Estimated by a model fitted to DFT

According to ML-estimated r2SCAN+rVV10, the Ni3B(001) (Pnma)/MgBr2(0001) (P-3m1) interface (remark: this method failed a lab check: work of separation) has an ideal work of separation of 0.37 J m⁻².
At the ML-estimated r2SCAN+rVV10 level, the Fe3Al2Si4(001) (Cmcm)/HfB2(11-20) (P6/mmm) interface shows an ideal work of separation of 4.31 J m⁻².
According to ML-estimated r2SCAN+rVV10, the BeSe(110) (F-43m)/CuGaS2(110) (I-42d) interface has an ideal work of separation of 1.4 J m⁻².
According to ML-estimated r2SCAN+rVV10, the Li2Se(110) (Fm-3m)/MoTe2(0001) (P6_3/mmc) interface has an ideal work of separation of 0.26 J m⁻².
According to ML-estimated r2SCAN+rVV10, I4/mmm In(101) on Pna21 BiInO3(010) (remark: this method failed a lab check: work of separation) has an ideal work of separation of 0.91 J m⁻².
According to ML-estimated r2SCAN+rVV10, the BaTiO3(110) (P4mm)/IrP3(110) (Im-3) interface has an ideal work of separation of 1.18 J m⁻².
At the ML-estimated r2SCAN+rVV10 level, P6422 TaSi2(10-10) on Fm-3m ZrN(100) shows an ideal work of separation of 2.7 J m⁻².
At the ML-estimated r2SCAN+rVV10 level, Ta(110) on TiC(110) (remark: this method has passed no lab check, and failed one on pairs that react) shows an ideal work of separation of 5.25 J m⁻².
According to ML-estimated r2SCAN+rVV10, Pm-3n V3Si(111) on Pm-3m ScRh3(111) has an ideal work of separation of 4.53 J m⁻².
According to ML-estimated r2SCAN+rVV10, Cu(001) on Pb-ended PbTiO3(100) (tetragonal perovskite structure) (remark: this method failed a lab check: a work of adhesion's change between two substrates) has an ideal work of separation of 0.86 J m⁻².
According to ML-estimated r2SCAN+rVV10, the CaI2(0001) (P-3m1)/La2O2S(01-11) (P-3m1) interface has an ideal work of separation of 0.23 J m⁻².
At the ML-estimated r2SCAN+rVV10 level, the CoB(210) (Pnma)/ZnSb(100) (Pbca) interface (remark: this method failed a lab check: work of separation) shows an ideal work of separation of 1.87 J m⁻².
According to ML-estimated r2SCAN+rVV10, the W(100) (Pm-3n)/Mo3Ge(100) (Pm-3n) interface has an ideal work of separation of 6.42 J m⁻².
At the ML-estimated r2SCAN+rVV10 level, the TaMoN(001) (P4/nmm)/V3S(100) (I-42m) interface shows an ideal work of separation of 2.39 J m⁻².
At the ML-estimated r2SCAN+rVV10 level, the NbGa3(112) (I4/mmm)/FeAs2(010) (Pnnm) interface (remark: this method failed a lab check: work of separation) shows an ideal work of separation of 1.93 J m⁻².
According to ML-estimated r2SCAN+rVV10, the Mo2N(100) (I4_1/amd)/SrHg(110) (Pm-3m) interface has an ideal work of separation of 1.86 J m⁻².
At the ML-estimated r2SCAN+rVV10 level, the TiAl3(101) (I4/mmm)/K3Sb(10-11) (P6_3/mmc) interface (remark: this method failed a lab check: work of separation) shows an ideal work of separation of 0.98 J m⁻².
At the ML-estimated r2SCAN+rVV10 level, the Hf2Si(101) (I4/mcm)/LaMg3(100) (Fm-3m) interface shows an ideal work of separation of 2.36 J m⁻².
At the ML-estimated r2SCAN+rVV10 level, the Na(110) (Im-3m)/BeP2(11-1) (C2/c) interface (remark: this method failed a lab check: work of separation) shows an ideal work of separation of 0.75 J m⁻².
At the ML-estimated r2SCAN+rVV10 level, the Zr3O(0001) (R-3c)/TiTe2(0001) (P-3m1) interface shows an ideal work of separation of 1.95 J m⁻².
At the ML-estimated r2SCAN+rVV10 level, Pt(001) on Ca-terminated CaSnO3(010) (remark: this method failed a lab check: a work of adhesion's change between two substrates) shows an ideal work of separation of 1.57 J m⁻².
At the ML-estimated r2SCAN+rVV10 level, the PrPt2(110) (Fd-3m)/PbTiO3(100) (P4mm) interface (remark: this method failed a lab check: work of separation) shows an ideal work of separation of 2.01 J m⁻².
According to ML-estimated r2SCAN+rVV10, P63/mmc V2AlC(0001) on Pmc21 ScAlN2(100) [wurtzite (11-20)] (remark: this method failed a lab check: work of separation) has an ideal work of separation of 3.87 J m⁻².
At the ML-estimated r2SCAN+rVV10 level, the TaS2(0001) (P6_3/mmc)/K2Te(110) (Fm-3m) interface (remark: this method failed a lab check: work of separation) shows an ideal work of separation of 0.45 J m⁻².
At the ML-estimated r2SCAN+rVV10 level, the Ag2F(01-11) (P-3m1)/TaMoN(001) (P4/nmm) interface shows an ideal work of separation of 2.18 J m⁻².
According to ML-estimated r2SCAN+rVV10, the NbB(111) (Cmcm)/SrMg2Sb2(10-11) (P-3m1) interface (remark: this method failed a lab check: work of separation) has an ideal work of separation of 1.71 J m⁻².
At the ML-estimated r2SCAN+rVV10 level, the Ni3N(10-11) (P6_322)/WSe2(0001) (P6_3/mmc) interface (remark: this method failed a lab check: work of separation) shows an ideal work of separation of 1.4 J m⁻².
According to ML-estimated r2SCAN+rVV10, the K2MgH4(001) (I4/mmm)/Rb2S(111) (Fm-3m) interface has an ideal work of separation of 0.19 J m⁻².
At the ML-estimated r2SCAN+rVV10 level, the PaAs(100) (Fm-3m)/LaTe(100) (Fm-3m) interface shows an ideal work of separation of 1.04 J m⁻².
According to ML-estimated r2SCAN+rVV10, CuAu(101) on YAlO3(010) (remark: this method failed a lab check: a work of adhesion's change between two substrates) has an ideal work of separation of 1.64 J m⁻².
According to ML-estimated r2SCAN+rVV10, Sr(001) on quartz-structured GeO2(0001) (remark: this method failed a lab check: a work of adhesion's change between two substrates) has an ideal work of separation of 2.34 J m⁻².
According to ML-estimated r2SCAN+rVV10, the NbP(101) (I4_1md)/BiInO3(010) (Pna2_1) interface (remark: this method failed a lab check: work of separation) has an ideal work of separation of 2.38 J m⁻².